Surrogate-model predictions

compound  theory  remark  work of separation [J/m²]
cubic MgPd(100) on a cubic NiAl(110) substrate  ML-estimated r2SCAN+rVV10  -  3.2
Pm-3m TmMg(110) on C2/m CuAl(10-1)  ML-estimated r2SCAN+rVV10  -  2.7
α-Al(110) on an orthorhombic Sr3GeO(100) substrate  ML-estimated r2SCAN+rVV10  this method failed a lab check: work of separation  1.4
pyrite-type CuS2(110) on a hexagonal VB2(10-11) substrate  ML-estimated r2SCAN+rVV10  -  2
cubic LuNiSb(110) on a cubic TlBr(110) substrate  ML-estimated r2SCAN+rVV10  -  1.2
trigonal Zr5Te6(10-11) on a bcc Na(110) substrate  ML-estimated r2SCAN+rVV10  -  0.8
Fm-3m Ar(100) on Fm-3m GeTe(100)  ML-estimated r2SCAN+rVV10  -  0.1
Fm-3m Ir2P(111) on Fm-3m Pd(111)  ML-estimated r2SCAN+rVV10  -  3.6
FeB-type ZrGe(010) on a C49 ZrSi2(021) substrate  ML-estimated r2SCAN+rVV10  -  2.5
P6/mmm YSi2(10-10) on P6/mmm ThNi2(0001)  ML-estimated r2SCAN+rVV10  -  4.2
Pm-3m CsPbBr3(110) on P42/mnm MgTa2O6(101)  ML-estimated r2SCAN+rVV10  -  0.5
α-W(110) on a cubic Na2S(110) substrate  ML-estimated r2SCAN+rVV10  this method failed a lab check: work of separation  1.2